# ML estimates for real and hypothetical materials (not first-principles results)

crystal & symmetry & case & functional & remark & result \\
\hline
Pm-3m VRh3(110) on Pnma LaScO3(100) & - & - & ML-r²SCAN+rVV10 with HSE06 band edges & this method failed a lab check & φ$_{Bn}$ 2.31 eV \\
amorphous Sr12Se60S28 & - & - & ML-r²SCAN+rVV10 & a learned potential made the glass & mass density ρ$_m$ 3.83 g/cm³ \\
Cu5 Mg1 Sc4 & P4/mmm, No. 123 & - & ML-r2SCAN meta-GGA & - & B$_0$ 91 GPa \\
Nb$_3$Sn/GaN(000$\bar{1}$) interface & - & - & ML-r²SCAN with HSE06 band edges & this method failed a lab check & φ$_{Bn}$ 0.79 eV \\
ordered Lu$_2$Hf$_{0.5}$Ti$_{1.5}$O$_7$ & R$\bar{3}$m, No. 166 & - & ML-r²SCAN+U & - & formation enthalpy -3.70 eV atom⁻¹ \\
Ga3 Zr2 & Fdd2, No. 43 & neutral missing zirconium atom ($\mathrm{V_{Zr}}$), Zr-rich conditions & ML-r2SCAN meta-GGA & - & formation enthalpy 3.38 eV \\
AgCoF4 & R-3c & (10-14) surface, from the bulk band edges & ML-HSE06 hybrid DFT & - & ionisation energy 8.45 eV \\
a-Ga$_{37}$Ge$_{24}$Te$_{31}$S$_8$ & - & - & ML-r²SCAN+D3 & a learned potential made the glass & energy of formation per atom -0.22 eV atom⁻¹ \\
perovskite scandium chromite & - & 300 K & ML-r²SCAN+U & - & phonon thermal conductivity of the isotopically pure crystal 6.1 W/(m K) \\
B32 I1 Li6 Na2 Ti12 & R$\bar{3}$m, No. 166 & (10$\bar{1}$1) slab & ML-RPBE & - & ΔE_S (RPBE) -2.32 eV \\
Pd(001)/TiO$_2$(110) (rutile type) & - & - & ML-r²SCAN+rVV10 & this method failed a lab check & interface separation energy 1.23 J/m² \\
cubic spinel calcium ferrite & - & (310) slab, from the bulk band edges & ML-HSE06 hybrid DFT & - & ionisation energy 5.88 eV \\
Ba1 La1 Pt1 Si3 & Cmme, No. 67 & - & ML-r2SCAN meta-GGA & - & elastic shear modulus 51 GPa \\
Ca1 Po5 & Fm$\bar{3}$c, No. 226 & (110) slab & ML-r²SCAN+rVV10 & - & specific surface energy 0.35 J/m² \\
C6 Nb5 & P6$_3$/mcm, No. 193 & (10$\bar{1}$2) slab & an ML model of the study of adsorption in HSE06 (starting from r²SCAN's structures) & - & HSE06-calculated hydrogen adsorption energy ΔE_H -0.98 eV \\
Al1 As2 Co1 Os1 Ta1 & P2$_1$/m, No. 11 & (20$\bar{1}$) slab & ML-r2SCAN meta-GGA & - & work function Φ 4.60 eV \\
Tm/ZnS(001) interface & - & - & ML-r2SCAN meta-GGA & - & interface energy E$_{int}$ -3.87 J/m² \\
Ba1 Be1 Te2 & P$\bar{4}$m2, No. 115 & interstitial tellurium diffusion, path: the easiest & ML-HSE06 on a learned potential's paths & - & diffusion barrier 0.22 eV \\
Ba2 Eu1 Nb1 O6 & Fm$\bar{3}$m, No. 225 & - & ML-HSE06 hybrid DFT & - & estimated energy band gap 3.52 eV \\
Rb4Hg2O & C2/m & - & ML-r2SCAN meta-GGA & - & formation enthalpy -0.56 eV atom⁻¹ \\
Ir2 Ru3 Zn1 & P4/mmm, No. 123 & - & ML-r2SCAN meta-GGA & - & estimated energy band gap 0.00 eV \\
C7 Hf7 Nb1 W1 Zr1 & Cm, No. 8 & - & ML-r2SCAN meta-GGA & - & elastic shear modulus 141 GPa \\
Cs1 Pt1 Rb1 Se2 & Imm2, No. 44 & cesium-on-rubidium antisite ($\mathrm{Cs_{Rb}}$) & ML-r²SCAN with HSE06 band edges & further charges may be stable & (0/+) level relative to the valence band maximum 0.04 eV \\
Be4 Cd1 S4 Te1 & I$\bar{4}$, No. 82 & - & ML-GW (G0W0@HSE06) & - & estimated energy band gap 4.40 eV \\
Ni1 Rb2 S2 & Immm, No. 71 & neutral missing sulfur atom ($\mathrm{V_{S}}$), S-rich conditions & ML-r2SCAN meta-GGA & - & formation enthalpy 3.29 eV \\
Ti3Ga on ZnO(10-10) & - & - & ML-r2SCAN meta-GGA & - & interface energy E$_{int}$ -3.61 J/m² \\
a-Si$_{0.89}$Sc$_{0.06}$Al$_{0.05}$O$_{1.274}$N$_{0.448}$ & - & - & an ML model of a learned potential & - & ρ$_{mass}$ 2.56 g/cm³ \\
amorphous Sb19S38Se43 & - & - & ML-r²SCAN+rVV10 & a learned potential made the glass & ΔE$_{form}$ -0.01 eV atom⁻¹ \\
Hf8 N12 Ti1 V1 & C2/m, No. 12 & (10$\bar{2}$) slab & ML-DFT-LDA & - & work function Φ 3.16 eV \\
Ga3 Rh4 Zn1 & P4/mmm, No. 123 & - & ML-r2SCAN meta-GGA & - & formation enthalpy -0.72 eV atom⁻¹ \\
In$_{0.4375}$Al$_{0.5}$Ga$_{0.0625}$P/MgS heterostructure, (110) orientation, at the in-plane lattice constant of GaAs & - & - & ML-HSE06 + spin-orbit coupling & this method failed a lab check & VBM of the first layer relative to the second layer 2.02 eV \\
amorphous 88.1SnO$_2$–8.3ZrO$_2$–3.6In$_2$O$_3$ (mol%) & - & - & ML-r²SCAN+rVV10 & a learned potential made the glass & Young's modulus 129 GPa \\